Estimates from a network trained on simulations for real and hypothetical materials:

Q: What does ML-DFT (r2SCAN) give for calcium hafnium scandium nitride (Ca3Hf2ScN6) in C2/m, #12?
A: The ωp,min is 2.45 eV.

Task: estimate the ML-r2SCAN+rVV10 result for Sr2Mn2Be2PS in P4/nmm, #129.
Answer: ωp,min 0.26 eV

Task: estimate the ML-DFT (r2SCAN) result for CaNiIrLa2 intermetallic in I-4m2, #119.
Answer: ωp,min 2.80 eV

Q: What does ML-DFT (r2SCAN) give for Sc5ZnNi2 intermetallic in I4/mmm, #139?
A: The ωp,min is 2.36 eV.

Q: What does ML-DFT (r2SCAN) give for DyY2Hf3CrBi2 in Cmmm, #65?
A: The ωp,min is 1.39 eV.

Task: estimate the ML-DFT (r2SCAN) result for strontium palladium indium germanide (Sr2Pd6InGe) in C2/m, #12.
Answer: ωp,min 2.97 eV

Task: estimate the ML-DFT (r2SCAN) result for BaRhPF in P4/nmm, #129.
Answer: ωp,min 0.34 eV

Q: What does ML-DFT (r2SCAN) give for SrScCoPt2 intermetallic in I-4m2, #119?
A: The ωp,min is 2.08 eV.

Q: What does ML-DFT (r2SCAN) give for ScCuAl4 intermetallic in I4/mmm, #139?
A: The ωp,min is 3.81 eV.

Q: What does ML-DFT (r2SCAN) give for Pd8Al intermetallic in I4/mmm, #139?
A: The ωp,min is 5.53 eV.

Q: What does ML-DFT (r2SCAN) give for zirconium titanium nickel sulfide (Zr6Ti6NiS18) in Cm, #8?
A: The ωp,min is 0.76 eV.

Task: estimate the ML-DFT (r2SCAN) result for TaCRhCu in R3m, #160.
Answer: ωp,min 3.51 eV

Q: What does ML-DFT (r2SCAN) give for Pr2Er3CoSi9Ni2 in I4mm, #107?
A: The ωp,min is 2.10 eV.

Task: estimate the ML-DFT (r2SCAN) result for Ti5Mo2 intermetallic in I4/mmm, #139.
Answer: ωp,min 2.53 eV

Task: estimate the ML-DFT (r2SCAN) result for Ca6Sc3In3Ge2Au10 in Amm2, #38.
Answer: ωp,min 2.19 eV

Q: What does ML-r2SCAN+rVV10 give for strontium tin telluride (Sr2SnTe6) in C2/m, #12?
A: The ωp,min is 0.78 eV.

Task: estimate the ML-DFT (r2SCAN) result for Ti2Te4IrPd12 in Pbam.
Answer: ωp,min 1.46 eV

Q: What does ML-DFT (r2SCAN) give for Zn4InSnPt16 intermetallic in R3m, #160?
A: The ωp,min is 3.44 eV.

Task: estimate the ML-DFT (r2SCAN) result for CrCo3Zn2 intermetallic in Cmmm, #65.
Answer: ωp,min 1.79 eV

Q: What does ML-DFT (r2SCAN) give for CeAuIn intermetallic in P-62m, #189?
A: The ωp,min is 1.77 eV.

Q: What does ML-DFT (r2SCAN) give for hafnium niobium zinc nitride (HfNbZnN) in I-4m2, #119?
A: The ωp,min is 2.19 eV.

Task: estimate the ML-DFT (r2SCAN) result for Mn2CrFe24Re12Ge9 in F222, #22.
Answer: ωp,min 1.41 eV

Task: estimate the ML-DFT (r2SCAN) result for yttrium magnesium rhodium silicide (Y2MgRh5Si2) in P4/mbm, #127.
Answer: ωp,min 1.89 eV

Q: What does ML-DFT (r2SCAN) give for ZrNiCu2 in Pmm2?
A: The ωp,min is 3.31 eV.